| compound | symmetry | case | method | remark | result |
|---|---|---|---|---|---|
| monoclinic AgBO2 | Cc | N_O | an ML model of the study of a defect (r2SCAN, against HSE06's band edges, with one trapped carrier's self-interaction removed) | further charges may be stable | E_form (mid-gap Fermi level, growth conditions favoring the defect) 4.23 eV |
| cubic Ta7Fe17Ga8 | Fm-3m | - | ML-r2SCAN meta-GGA | - | estimated energy band gap 0.00 eV |
| (11-20)-oriented trigonal Pd2Pt4Cu3 surface | P3m1 | - | ML-r2SCAN meta-GGA | - | surface energy 1.83 J/m² |
| tetragonal KNaSeO4 | I-4 | (Na_Se + Se_Na) defect complex, charge: 0 | ML-r2SCAN meta-GGA | - | E_f (close antisite pair) 5.01 eV |